{"compound": "tetragonal LiSr₄RhF₁₂(103) slab", "space_group": "No. 109", "method": "an ML model of the study of adsorption in HSE06+D4 (starting from r2SCAN's structures)", "adsorption energy of CO by HSE06+D4 [eV]": -2.27}
{"compound": "Ir6ON", "space_group": "P-31c", "system": "(11-22) surface", "method": "an ML model of the study of adsorption in HSE06+D4 (starting from r2SCAN+rVV10's structures)", "adsorption energy of CO by HSE06+D4 [eV]": -2.51}
{"compound": "orthorhombic Bi₃Ir₂RhSe₈(101) slab", "space_group": "No. 47", "method": "an ML model of the study of adsorption in HSE06 (starting from r2SCAN+rVV10's structures)", "adsorption energy of S by HSE06 [eV]": -0.51}
{"compound": "monoclinic Na₂CaHfSe₄(101̄) slab", "space_group": "No. 10", "method": "ML-RPBE", "adsorption energy of O by RPBE [eV]": 1.27}